glassy H28Si43C25N4 (mass density 2.142 g cm⁻³) by ML-r²SCAN+rVV10 (remark: a learned potential made the glass; the potential biases the coordination) → mean coordination 3.9
glassy Ge43Te20Se37 by ML-r²SCAN+rVV10 (remark: a learned potential made the glass) → mean coordination 2.8
amorphous Mo52S22Ge26 by ML-r²SCAN+rVV10 (remark: a learned potential made the glass) → mean coordination 9.1
amorphous Sb37Se27Te19S17 by ML-r²SCAN+rVV10 (remark: a learned potential made the glass) → mean coordination 2.6
melt-quenched amorphous Si36Ag10La54 by ML-r²SCAN+rVV10 (remark: a learned potential made the glass) → mean coordination 10.4
glassy Si59B41 (mass density 2.021 g cm⁻³) by ML-r²SCAN+rVV10 (remark: a learned potential made the glass; the potential biases the coordination) → mean coordination 4.5
glassy Ti26Mg33Zr27N14 by ML-r2SCAN (remark: a learned potential made the glass) → mean coordination 11.5
glassy Si42H32C20Co6 (mass density 2.510 g cm⁻³) by ML-r²SCAN+rVV10 (remark: a learned potential made the glass; the potential biases the coordination) → mean coordination 4.2